Surrogate-model predictions

## C2 Ni5Ge3(110) on I4/mmm TiH2(101)
estimated r2SCAN+rVV10 results
separation work: 2.4 J/m^2

## sodium(111) [Im-3m] covered by antimony(0001) [R-3m]
estimated r2SCAN+rVV10 results
separation work: 0.8 J/m^2

## magnesium antimonide (0001) [P-3m1] covered by sodium yttrium sulfide (0001) [R-3m]
estimated r2SCAN+rVV10 results
separation work: 0.8 J/m^2

## platinum monogermanide (101) [Pnma] covered by HgIn(11-20) [R-3m]
estimated r2SCAN+rVV10 results
separation work: 1.8 J/m^2